# Predictions of a model fitted to DFT for known or invented materials

* orthorhombic SrN6(011) covered by orthorhombic CaNb2O4(010): ML-r2SCAN+rVV10 (remark: this method failed a lab check) interfacial work of separation 0.85 J m⁻²
* rhombohedral NaYS2(10-11) covered by rhombohedral YOF(0001), coincidence cell 3: ML-r2SCAN+rVV10 (remark: this method failed a lab check) interfacial work of separation 0.55 J m⁻²